{"formula": "Cr2GaRuBr2F9", "sg": "P4mm", "xc": "ML-r²SCAN+U", "hole effective mass mh* [m_0]": 7.8}
{"formula": "Fr2KScF6", "sg": "P2/c", "xc": "ML-DFT (r2SCAN)", "hole effective mass mh* [m_0]": 17.7}